Estimated by a model fitted to DFT

Q: What does ML-estimated r2SCAN+rVV10 give for hexagonal CuS (0001)/rhombohedral RbNdS2 (0001) (remark: this method failed a lab check: work of separation)?
A: The work per unit area to separate the interface into two free surfaces is 0.4 J m⁻².

Task: estimate the ML-estimated r2SCAN+rVV10 result for cubic Mo (110)/orthorhombic ZrSi2 (001).
Answer: work per unit area to separate the interface into two free surfaces 4.1 J m⁻²

Task: estimate the ML-estimated r2SCAN+rVV10 result for Pm-3m Po(100) on R-3 ZnSnF6(01-12) (remark: this method failed a lab check: work of separation).
Answer: work per unit area to separate the interface into two free surfaces 0.4 J m⁻²

Q: What does ML-estimated r2SCAN+rVV10 give for hexagonal Be (0001)/tetragonal Gd2BiO2 (101)?
A: The work per unit area to separate the interface into two free surfaces is 1.4 J m⁻².

Task: estimate the ML-estimated r2SCAN+rVV10 result for tetragonal CuGaS2 (103)/monoclinic Y2MoO6 (110).
Answer: work per unit area to separate the interface into two free surfaces 1 J m⁻²

Task: estimate the ML-estimated r2SCAN+rVV10 result for P-62m SrAs(10-10) on Pbcn Rh2S3(001).
Answer: work per unit area to separate the interface into two free surfaces 2.3 J m⁻²

Q: What does ML-estimated r2SCAN+rVV10 give for trigonal CaO2H2 (0001)/tetragonal HfO2 (001)?
A: The work per unit area to separate the interface into two free surfaces is 0.5 J m⁻².

Q: What does ML-estimated r2SCAN+rVV10 give for P63/mmc Ru(10-11) on P21/m NbSe3(001)?
A: The work per unit area to separate the interface into two free surfaces is 2.6 J m⁻².

Task: estimate the ML-estimated r2SCAN+rVV10 result for cubic SrMg (110)/hexagonal Hf2S (10-10).
Answer: work per unit area to separate the interface into two free surfaces 1.6 J m⁻²

Q: What does ML-estimated r2SCAN+rVV10 give for cubic NdB6 (111)/tetragonal YPO4 (110) (remark: this method failed a lab check: work of separation)?
A: The work per unit area to separate the interface into two free surfaces is 1.1 J m⁻².

Task: estimate the ML-estimated r2SCAN+rVV10 result for R-3m RbDyO2(10-11) on P-4m2 AlGaAs2(112) [zincblende (110)].
Answer: work per unit area to separate the interface into two free surfaces 1 J m⁻²

Task: estimate the ML-estimated r2SCAN+rVV10 result for hexagonal Lu (0001)/rhombohedral Ti8C5 (01-15).
Answer: work per unit area to separate the interface into two free surfaces 3.3 J m⁻²